# Machine-learning estimates for materials that may not exist

When Rb2Ca8Si3As2 (R-3m) is calculated with ML-r²SCAN, the estimated energy band gap is 1.01 eV. We ran ML-r²SCAN on Ba2Rh4Pt2B (P4/mbm) and found that its estimated energy band gap is 0.00 eV. We ran ML-r²SCAN on Bi7SnRu16O48 (P-31m) and found that its estimated energy band gap is 0.00 eV. We ran ML-r²SCAN on Na3Au4F8 (C2/m) and found that its estimated energy band gap is 0.00 eV. We ran ML-r2SCAN+U on Ca4Co3O10 (P-1) and found that its estimated energy band gap is 0.85 eV. When Mn2CrGeO6 (Cm) is calculated with ML-r2SCAN+U, the estimated energy band gap is 1.80 eV. We ran ML-r²SCAN on TiMnCu4Ga2 (P4/mmm) and found that its estimated energy band gap is 0.00 eV. We ran ML-r²SCAN on Ti3ZnRhIrGa3 (P-6) and found that its estimated energy band gap is 0.00 eV. When LaSn2Ge (P4/mmm) is calculated with ML-r²SCAN, the estimated energy band gap is 0.00 eV. We ran ML-r²SCAN on Rh5GaAl2 (Pbam) and found that its estimated energy band gap is 0.00 eV. When CrSi2Mo4HCO11 (P-1) is calculated with ML-r2SCAN+U+rVV10, the estimated energy band gap is 1.96 eV. We ran ML-r²SCAN on Ca2NiCoAs2 (P-6m2) and found that its estimated energy band gap is 0.00 eV.